* ZnSr5S6 (C2/m, No. 12): ML-r2SCAN meta-GGA (remark: without LO-TO splitting) top zone-centre optical mode 271 1/cm
* Cd2MgRb2Sb3 (P3_1, No. 144): ML-r2SCAN+rVV10 (remark: without LO-TO splitting) top zone-centre optical mode 233 1/cm
* CuSrF4 (I4/mcm, No. 140): ML-r2SCAN meta-GGA (remark: without LO-TO splitting) top zone-centre optical mode 503 1/cm
* Sn2LaKO4 (P2_1/c, No. 14): ML-r2SCAN meta-GGA (remark: without LO-TO splitting) top zone-centre optical mode 639 1/cm
* ordered Si1.5Ge1.5N5 (P1, No. 1): ML-r2SCAN meta-GGA (remark: without LO-TO splitting) top zone-centre optical mode 1314 1/cm
* As3TeS2 (P-3m1, No. 164): ML-r2SCAN+rVV10 (remark: without LO-TO splitting) top zone-centre optical mode 322 1/cm
* Mn6AcRbSi2Se12 (R-3, No. 148): ML-r2SCAN+rVV10 (remark: without LO-TO splitting) top zone-centre optical mode 416 1/cm
* Pd2Zn2SrO7 (I4/mmm, No. 139): ML-r2SCAN meta-GGA (remark: without LO-TO splitting) top zone-centre optical mode 656 1/cm
* monoclinic strontium chromate(VI): ML-r2SCAN meta-GGA (remark: without LO-TO splitting) top zone-centre optical mode 973 1/cm
* HfBiCuS4 (P2_1, No. 4): ML-r2SCAN meta-GGA (remark: without LO-TO splitting) top zone-centre optical mode 347 1/cm
* In2CoTe4 (I-4, No. 82): ML-r2SCAN meta-GGA (remark: without LO-TO splitting) top zone-centre optical mode 192 1/cm
* InSiP (R3m): ML-r2SCAN meta-GGA (remark: without LO-TO splitting) top zone-centre optical mode 461 1/cm
* BaAlSi5O2N7 (P1): ML-r2SCAN meta-GGA (remark: without LO-TO splitting) top zone-centre optical mode 1126 1/cm
* WTa2O6 (P4_2/mnm, No. 136): ML-r2SCAN+U (remark: without LO-TO splitting) top zone-centre optical mode 806 1/cm
* Ba2MnHfS5 (Cmc21): ML-r2SCAN meta-GGA (remark: without LO-TO splitting) top zone-centre optical mode 364 1/cm
* HfNiY2O6 (P2_1/c, No. 14): ML-r2SCAN+U (remark: without LO-TO splitting) top zone-centre optical mode 688 1/cm